Crystal & Symmetry & Case & Theory & Remark & E_vac − E_VBM [eV] \\
\hline
ordered ThSe₀.₅S₁.₅ (001) surface & C2/m & from the bulk band edges & ML-r²SCAN+rVV10 & - & 6.25 \\
ZnAlSbTe (111) surface & Cc & from the bulk band edges & ML-HSE06 & - & 5.27 \\
Na₂Tl₂Cd₂AsIBr₈ (010) surface & Cmcm & from the bulk band edges & ML-r²SCAN+rVV10 & - & 5.88 \\
BiAsSe₃ (113) surface & P2₁/m & from the bulk band edges & ML-r²SCAN+rVV10 & - & 5.39 \\
BiN2O4·2H2O & C2/c & (20-1) surface, from the bulk band edges & ML-r²SCAN+U+rVV10 & - & 6.94 \\
NaTa₃O₈ (110) surface & C2/c & from the bulk band edges & ML-HSE06 & - & 9.68 \\
Na3EuYBP2O11 & C2/m & (10-1) surface, from the bulk band edges & ML-r2SCAN & - & 5.61 \\
HoAuSeS₂ (101) surface & Pm & from the bulk band edges & ML-r2SCAN & 4f levels left out & 5.91 \\
CaMnSiS₄ (010) surface & I222 & from the bulk band edges & ML-r²SCAN+rVV10 & - & 6.25 \\
CdTaO3F & P21/m & (110) surface, from the bulk band edges & ML-HSE06 & - & 8.48 \\
Zn3WN4 & Pmn21 & (010) surface, from the bulk band edges & ML-HSE06 & - & 6.22 \\
CsAgC₂ (212) surface & P4₂/mmc & from the bulk band edges & ML-r2SCAN & - & 4.58 \\